Estimated by a model fitted to DFT

At the ML-estimated HSE06 level, substitutional Sr on the Hf site as a nearest neighbour of a single As atom replacing Hf in Hf0.5Zr0.5O2 in hafnia's polar orthorhombic form, with Hf and Zr in alternate (001) planes (remark: shallow levels aren't counted) shows a thermodynamic charge transition level (+1/-1) from the valence band of 1.23 eV.
According to ML-HSE06, the nearest-neighbour pair of Si substituting for Ge and the Cl-on-Ge substitution in germanium (remark: shallow levels aren't counted) has a ε(+2/+1) − E_V of 0.19 eV.